Estimated by a model fitted to DFT

According to ML-HSE06, the N$_{\mathrm{i}}$-Li$_{\mathrm{i}}$ associate in diamond-cubic Ge (remark: shallow levels aren't counted) has a trap level E$_t$ − E$_v$ (0/+) of 0.08 eV.

At the surrogate HSE06 level, the Ni$_{\mathrm{i}}$-Li$_{\mathrm{i}}$ associate in 4H-SiC shows an E$_{bind}$ for Li$_{\mathrm{i}}^{+}$ + Ni$_{\mathrm{i}}^{+}$ → (Li$_{\mathrm{i}}$-Ni$_{\mathrm{i}}$)$^{2+}$ (positive = bound) of -0.13 eV.

According to ML-estimated HSE06, Ge on Si's site next to a vacancy of Zr in ZrSiO4 [I41/amd] has an E$_{bind}$ for Ge$_{\mathrm{Si}}^{+}$ + v$_{\mathrm{Zr}}^{+}$ → (Ge$_{\mathrm{Si}}$-v$_{\mathrm{Zr}}$)$^{2+}$ (positive = bound) of 0.72 eV.

At the estimated HSE06 level, the Mn$_{\mathrm{i}}$-K$_{\mathrm{C}}$ associate in cubic diamond (C) shows an E$_{bind}$ for K$_{\mathrm{C}}^{-}$ + Mn$_{\mathrm{i}}^{+}$ → (K$_{\mathrm{C}}$-Mn$_{\mathrm{i}}$)$^{0}$ (positive = bound) of 5.14 eV.

According to ML-HSE06, the v$_{\mathrm{Te}}$-Al$_{\mathrm{Zn}}$ associate in sphalerite ZnTe (remark: shallow levels aren't counted) has a trap level E$_t$ − E$_v$ (+/3+) of 0.63 eV.

According to ML-HSE06, the v$_{\mathrm{B}}$-Ga$_{\mathrm{B}}$ associate in hexagonal BN (remark: shallow levels aren't counted) has a trap level E$_t$ − E$_v$ (3-/2-) of 4.82 eV.

According to ML-HSE06, a defect pair of vanadium at an interstitial site and substitutional Li on the Al site in wurtzite AlN (remark: shallow levels aren't counted) has a trap level E$_t$ − E$_v$ (-/0) of 3.92 eV.

At the surrogate HSE06 level, Sn on Hf's site next to interstitial N in monoclinic HfO2 [P21/c] (remark: shallow levels aren't counted) shows a trap level E$_t$ − E$_v$ (5-/3-) of 5.12 eV.

According to ML-predicted HSE06, the W$_{\mathrm{Ga}}$-Te$_{\mathrm{As}}$ associate in ZB GaAs has an E$_{bind}$ for neutral defects (positive = bound) of 0.77 eV.

At the ML-predicted HSE06 level, C on Al's site next to interstitial Na in alpha-Al2O3 [R-3c] shows an E$_{bind}$ for C$_{\mathrm{Al}}^{3-}$ + Na$_{\mathrm{i}}^{0}$ → (C$_{\mathrm{Al}}$-Na$_{\mathrm{i}}$)$^{3-}$ (positive = bound) of 3.71 eV.

According to surrogate HSE06, the Nb$_{\mathrm{W}}$-Mg$_{\mathrm{W}}$ associate in tungstenite (WS$_2$) [No. 194] has an E$_{bind}$ for neutral defects (positive = bound) of 0.37 eV.

According to ML-HSE06, interstitial Be next to interstitial C in 2H-MoS2 [P63/mmc] (remark: shallow levels aren't counted) has a trap level E$_t$ − E$_v$ (0/+) of 0.84 eV.

At the ML-estimated HSE06 level, the N$_{\mathrm{Sb}}$-F$_{\mathrm{Sb}}$ associate in zincblende GaSb (remark: shallow levels aren't counted) shows a trap level E$_t$ − E$_v$ (2-/0) of 0.68 eV.

At the ML-HSE06 level, the Te$_{\mathrm{O}}$-Ga$_{\mathrm{Cu}}$ associate in cuprite (Cu$_2$O) shows an E$_{bind}$ for Ga$_{\mathrm{Cu}}^{0}$ + Te$_{\mathrm{O}}^{0}$ → (Ga$_{\mathrm{Cu}}$-Te$_{\mathrm{O}}$)$^{0}$ (positive = bound) of 0.28 eV.

According to estimated r²SCAN, Pt migration by the interstitial mechanism in SnO2 [P42/mnm] (rutile, charge 0) has a migration barrier of 0.76 eV.

At the surrogate HSE06 level, the Zr$_{\mathrm{Y}}$-Sb$_{\mathrm{Y}}$ associate in cubic Y$_2$O$_3$ (remark: shallow levels aren't counted) shows a trap depth E$_c$ − E$_t$ (3-/2-) of 0.18 eV.

According to estimated HSE06, Al on Zn's site next to Hf on In's site in InGaZnO4 [P2/m] (an ordered alloy) has an E$_{bind}$ for neutral defects (positive = bound) of -0.19 eV.

According to surrogate HSE06, vacancy-assisted diffusion of substitutional I on Se sites in zincblende ZnSe (q = +1) has a migration barrier of 2.32 eV.

According to ML-predicted r²SCAN, vacancy-assisted diffusion of substitutional Cd on Nb sites in bcc Nb has a migration barrier of 1.1 eV.

According to ML-predicted HSE06, a defect pair of N at an interstitial site and a vanadium substitutional in c-Si (remark: shallow levels aren't counted) has a trap level E$_t$ − E$_v$ (0/+) of 0.05 eV.

At the estimated HSE06 level, the C$_{\mathrm{N}}$-Ba$_{\mathrm{Si}}$ associate in β-Si$_3$N$_4$ (remark: shallow levels aren't counted) shows a trap level E$_t$ − E$_v$ (+/2+) of 0.71 eV.

According to ML-estimated r²SCAN, Al migration by the interstitial mechanism in InGaAs2 [P-4m2] (ordered zinc-blende, charge +1) has a migration barrier of 0.97 eV.

At the ML-estimated HSE06 level, the Li$_{\mathrm{i}}$-Cr$_{\mathrm{i}}$ associate in HfZrO$_4$ [No. 7] (long-range-ordered alloy) (remark: shallow levels aren't counted) shows a trap level E$_t$ − E$_v$ (3-/-) of 5.51 eV.

According to ML-estimated HSE06, the H$_{\mathrm{i}}$-Zn$_{\mathrm{Si}}$ associate in alpha-quartz SiO$_2$ [No. 154] has an E$_{bind}$ for Zn$_{\mathrm{Si}}^{0}$ + H$_{\mathrm{i}}^{+}$ → (Zn$_{\mathrm{Si}}$-H$_{\mathrm{i}}$)$^{+}$ (positive = bound) of 1.26 eV.